Values estimated by a neural network for materials that may not exist

We ran ML-r2SCAN+D4 on the (110) surface plane of barium tritelluride [Cmcm, no. 63] and found that its work function is 3.93 eV.

When CaHo2InSi2Ni6 [Pmma, no. 51] is calculated with ML-r2SCAN (remark: 4f levels left out), the estimated band gap is 0.00 eV.

When a Ca(111) coating on TaB(111) (CrB type) is calculated with ML-r2SCAN+rVV10 (remark: this method failed a lab check), the work of separation is 2.30 J/m².

When Zn5H4MnN2Se5 [P2_1, no. 4] is calculated with ML-r2SCAN+rVV10 and HSE06, the static dielectric constant is 8.1.

We ran ML-r2SCAN+rVV10 with HSE06 band edges on P42/nmc ZrO2(101) on P-4m2 AlGaAs2(100) [zincblende (110)] and found that its valence offset (film less substrate) is -3.85 eV.

When Ta3CoO9 [Pccn, no. 56] is calculated with ML-r2SCAN+U, the hole mass is 3.4 m_e.

When amorphous 86TiO2-14PbO (mol%) is calculated with ML-r2SCAN with HSE06's shift (remark: a learned potential made the glass; this method failed a lab check), the estimated Tauc gap is 3.78 eV.

We ran ML-r2SCAN on RhPtEr [P-62m, no. 189] and found that its phonon-limited resistivity at 300 K is 40.1 μΩ cm.

We ran ML-r2SCAN+rVV10 on a Ti(0001) coating on C-terminated MoC(0001) (tungsten carbide type) (remark: this method failed a lab check) and found that its work of separation is 6.59 J/m².

We ran ML-r2SCAN+rVV10 on amorphous Zr63Ti21Al8La8 oxide (remark: a learned potential made the glass) and found that its density is 5.14 g/cm³.

When the (01-12) surface of Zr4OLa [R-3m] is calculated with ML-r2SCAN, the surface energy is 1.42 J/m².

When amorphous Fe90H5B5 at 2.943 g/cm³ is calculated with ML-r2SCAN+rVV10 (remark: a learned potential made the glass), the Young's modulus is 259 GPa.